Read every value below as a machine-learned estimate of what the stated method would give, not as a calculation or measurement. Some random noise has been added.

When Ta at an interstitial site complexed with Cr at an interstitial site ($\mathrm{Ta_{i}}$–$\mathrm{Cr_{i}}$) in zinc-blende Si$_{0.5}$Ge$_{0.5}$ (ordered arrangement of the alloy atoms) is treated with ML-estimated HSE06 hybrid DFT, the association energy for neutral pair from neutral constituents (isolated defects minus complex) is 0.5 eV.
For a monovacancy with three B and one Se substituted in its first shell in α-germanium, the ML-estimated HSE06 hybrid DFT total binding energy (neutral cluster relative to all its separate neutral parts, positive if bound) is about 2.1 eV.
Here the complex binding energy for neutral defects (positive means attraction) for the Y–Ni complex (Y_{Ge}–Ni_{i}) in zinc-blende SiGe (an ordered alloy) is given by ML-estimated HSE06 hybrid DFT as 2.29 eV.
For a cluster of two N substituted next to a vacancy in diamond cubic Si (Fd-3m) after capturing an extra Au atom between lattice sites (remark: all defects neutral), the interstitial trapping energy expected from ML-estimated HSE06 hybrid DFT is 4.1 eV.
The ML-estimated HSE06 hybrid DFT result for the pairing energy (neutral pair from neutral constituents, isolated defects minus complex) of the Cr_i–Cd_Si complex in zincblende Si0.5Ge0.5 (#216, chemically ordered alloy) is 1.5 eV.
For Ge containing Ti at an interstitial site attached to a dopant-vacancy complex of composition BeV, the ML-estimated HSE06 hybrid DFT interstitial binding energy (relative to the existing neutral cluster and a distant neutral interstitial, positive if bound) is 3.04 eV.
ML-estimated HSE06 hybrid DFT | Na on Ge's site next to Na on Ge's site in diamond-cubic Ge (Fd-3m) | E_bind (positive = bound) for neutral pair from neutral constituents | 2.32 eV
For vanadium at the germanium position neighboring manganese at the germanium position in zinc-blende SiGe (an ordered alloy), we find the ML-estimated HSE06 hybrid DFT binding energy of the complex for neutral pair from neutral constituents (isolated defects minus complex) to be 1.15 eV.
ML-estimated HSE06 hybrid DFT predicts the trap binding energy (last interstitial only, all species neutral, positive if trapped) for a single vanadium interstitial added to a vacant site bordered by one P in substitutional positions in diamond-cubic Ge (Fd-3m, cubic) to be 3.84 eV.
Q: What is the ML-estimated HSE06 hybrid DFT binding energy (positive if they attract) (between neutral defects) for a pair made of Li incorporated on the Si sublattice and Ru incorporated on the Ge sublattice in zincblende GeSi (compositionally ordered alloy)? A: 1.6 eV.
Next is interstitial Ni next to interstitial Ta in zinc-blende SiGe (F-43m, an ordered alloy), where ML-estimated HSE06 hybrid DFT puts the binding energy (neutral defects, positive if bound) at about 1.0 eV.
ML-estimated HSE06 hybrid DFT predicts the pairing energy (neutral defects, > 0 is attractive) for the Ta–Ti complex (Ta$_\text{Si}$–Ti$_\text{i}$) in diamond cubic silicon to be 1.4 eV.
Within the ML-estimated HSE06 hybrid DFT approximation, the E<sub>bind</sub> (isolated defects minus complex) for neutral pair from neutral constituents for interstitial F next to interstitial N in zinc-blende SiGe (F-43m, an ordered alloy) takes the value about 1.4 eV.
Within ML-estimated HSE06 hybrid DFT, the binding energy of the complex (neutral defects, positive = bound) for a Ga–Pt defect pair ($\mathrm{Ga_{Si}}$–$\mathrm{Pt_{i}}$) in diamond cubic silicon (Fd-3m, no. 227) comes to 1.59 eV.
The entry for the phosphorus-rhenium pair (PSi–ReSi) in zincblende Si0.5Ge0.5 (ordered mixed crystal) records the ML-estimated HSE06 hybrid DFT association energy (neutral defects, energy released on pairing) as about 1.73 eV.
[ML-estimated HSE06 hybrid DFT] The interstitial trapping energy for an interstitial O atom bound to a vacancy decorated with three In on adjacent substitutional sites in diamond cubic silicon (remark: all defects neutral) is 1.53 eV.
